Estimates, from a fitted model

For each compound: ML-estimated band gap [eV]; ML-estimated linear coefficient of thermal expansion [10⁻⁶/K]; ML-estimated bulk modulus [GPa]; ML-estimated Debye temperature Θ_D [K]; ML-estimated formation enthalpy [eV/atom]
Ce2SnS4 = 1.49, 14, 64, 270, -1.87
BrNa3O4W (P4/nmm) = 4.79, 25, 35, 270, -2.19
H2Zr5.7Ti0.3O13 (C2/m) = 4.33, 7.8, 160, 520, -3.35
Na7AgMo4O16 (P63mc) = 3.39, 21, 47, 340, -2.03
Sr2CrFeO6 = 0.68, 11, 160, 460, -2.51
Zn6S5F2 = 2.89, 11, 65, 320, -1.32
BiCl0.06Br0.94O = 2.76, 22, 43, 170, -1.20
K4Al2HgMo2S12 = 2.15, 24, 19, 200, -1.05
KY(SO3)2 = 5.78, 21, 35, 320, -2.28
PbTeO4 = 3.18, 11, 78, 270, -1.23
KPr0.98Ga0.02S2 = 3.44, 16, 42, 280, -2.09
Cd0.7Mg0.3Te (F-43m) = 2.07, 5.1, 40, 160, -0.66
Sr2ScAsO6 = 4.04, 9, 170, 570, -3.02
GaP0.77Sb0.23 = 1.77, 5.6, 79, 380, -0.42
Ge0.3Ir0.7O2 (P41212) = 1.03, 5.6, 260, 450, -1.11
Ba2Hg(BO2)6 = 3.68, 17, 41, 280, -2.64
Ge0.23Pb0.77Se = 0.33, 18, 46, 170, -0.44
Si0.8Sn0.2SSe = 2.29, 13, 18, 200, -0.64
Si0.95Ga0.05 = 0.99, 3.5, 90, 570, -0.01
LiGa0.42In0.58Te2 = 1.80, 10, 29, 180, -0.70
BiSbYO4Cl0.96N0.04 = 2.29, 13, 76, 310, -2.20
HgAu2Se2 = 1.35, 17, 38, 110, -0.10
CuIn0.86Ga0.14S2 = 1.56, 9, 69, 280, -0.63
Bi2SeBr2O11 = 3.79, 22, 48, 240, -0.57
LiY0.98La0.02Te2O6 = 3.86, 16, 49, 300, -2.07
K2Ga2P2S9 = 3.34, 21, 21, 240, -0.89
NbSb2I = 0.41, 15, 51, 200, -0.34
Sr2ZnH2O2 = 3.26, 16, 59, 380, -1.77
Ba2In0.34Sc1.66S5 = 2.51, 13, 57, 290, -2.19
Nd1.98La0.02Ir2O7 = 0.04, 7.5, 190, 410, -2.29
Ba2Sb2O7 = 3.83, 10, 130, 440, -2.40
CsRb0.63Tl0.21Br3 = 2.20, 39, 12, 110, -1.56